{"compound": "orthorhombic Rb3Cu2Cl7", "space_group": "Ccce, No. 68", "method": "ML-r²SCAN+U+rVV10", "separation between the lowest conduction band and the next one of the same spin [eV]": 0.00}
{"compound": "rhombohedral UMn7VH6F16", "space_group": "R-3, No. 148", "method": "ML-r²SCAN+U", "separation between the lowest conduction band and the next one of the same spin [eV]": 0.75}
{"compound": "Zn2Mo3O8", "space_group": "P63mc", "method": "ML-r²SCAN+U", "separation between the lowest conduction band and the next one of the same spin [eV]": 0.00}
{"compound": "monoclinic Bi2NiMnO6", "space_group": "C2/c, No. 15", "method": "ML-r²SCAN+U", "separation between the lowest conduction band and the next one of the same spin [eV]": 0.46}
{"compound": "FeGeTaO6", "space_group": "P42nm", "method": "ML-r²SCAN+U", "separation between the lowest conduction band and the next one of the same spin [eV]": 0.08}
{"compound": "C8H9CoAlO6", "space_group": "P-1", "method": "ML-r²SCAN+rVV10", "separation between the lowest conduction band and the next one of the same spin [eV]": 0.05}
{"compound": "tetragonal Sc6NiSn2S14", "space_group": "P4/mcc, No. 124", "method": "ML-r2SCAN", "separation between the lowest conduction band and the next one of the same spin [eV]": 0.06}
{"compound": "monoclinic Na2CeBiS4", "space_group": "P2/m, No. 10", "method": "ML-r2SCAN", "separation between the lowest conduction band and the next one of the same spin [eV]": 0.20}
{"compound": "triclinic MnCrTi3(NbO4)6", "space_group": "P1, No. 1", "method": "ML-r²SCAN+U", "separation between the lowest conduction band and the next one of the same spin [eV]": 0.11}
{"compound": "monoclinic YMo2O6", "space_group": "P2_1, No. 4", "method": "ML-r²SCAN+U", "separation between the lowest conduction band and the next one of the same spin [eV]": 0.03}
{"compound": "Cd2NiPaO6", "space_group": "P-1", "method": "ML-r²SCAN+U", "separation between the lowest conduction band and the next one of the same spin [eV]": 1.23}
{"compound": "monoclinic Li2FeAuO4", "space_group": "P2/m, No. 10", "method": "ML-r²SCAN+U", "separation between the lowest conduction band and the next one of the same spin [eV]": 0.31}
{"compound": "CuCl2", "space_group": "C2/m", "method": "ML-r²SCAN+rVV10", "separation between the lowest conduction band and the next one of the same spin [eV]": 0.13}
{"compound": "rhombohedral Co2TcGeO6", "space_group": "R3, No. 146", "method": "ML-r²SCAN+U", "separation between the lowest conduction band and the next one of the same spin [eV]": 0.11}
{"compound": "tetragonal RaGdCuSe3", "space_group": "I-42m, No. 121", "method": "ML-r²SCAN+rVV10", "separation between the lowest conduction band and the next one of the same spin [eV]": 0.35}
{"compound": "triclinic MoO(SO4)", "space_group": "P-1, No. 2", "method": "ML-r²SCAN+U", "separation between the lowest conduction band and the next one of the same spin [eV]": 0.12}
{"compound": "rhombohedral Ag12Mo4O17", "space_group": "R-3m, No. 166", "method": "ML-r²SCAN+U", "separation between the lowest conduction band and the next one of the same spin [eV]": 0.14}
{"compound": "CuV(PO4)2", "space_group": "P21/m", "method": "ML-r²SCAN+U", "separation between the lowest conduction band and the next one of the same spin [eV]": 0.02}
{"compound": "orthorhombic Rb3CuBr5", "space_group": "Ibam, No. 72", "method": "ML-r²SCAN+rVV10", "separation between the lowest conduction band and the next one of the same spin [eV]": 0.00}
{"compound": "triclinic AgCrV(P2O7)2", "space_group": "P1, No. 1", "method": "ML-r²SCAN+U", "separation between the lowest conduction band and the next one of the same spin [eV]": 0.12}
{"compound": "orthorhombic Rb4Gd2MgHfO8", "space_group": "Cmcm, No. 63", "method": "ML-r²SCAN+rVV10", "separation between the lowest conduction band and the next one of the same spin [eV]": 0.23}
{"compound": "RbLaMnCl6", "space_group": "P312", "method": "ML-r²SCAN+U+rVV10", "separation between the lowest conduction band and the next one of the same spin [eV]": 0.01}
{"compound": "monoclinic AgGePuO6", "space_group": "C2/c, No. 15", "method": "ML-r2SCAN", "separation between the lowest conduction band and the next one of the same spin [eV]": 0.01}
{"compound": "monoclinic ZnNi4O5", "space_group": "C2/m, No. 12", "method": "ML-r²SCAN+U", "separation between the lowest conduction band and the next one of the same spin [eV]": 0.91}